Estimated by a model fitted to DFT

hexagonal BN, nearest-neighbor pair of substitutional B on the N sublattice and substitutional As on the N sublattice
functional: estimated HSE06
remark: shallow levels aren't counted
ε(+2/+1) − E_V: 0.52 eV

diamond, complex of F substituting for C and O in place of one C atom
functional: ML-estimated HSE06
remark: shallow levels aren't counted
0/-1 charge-state transition energy above the VBM: 3.74 eV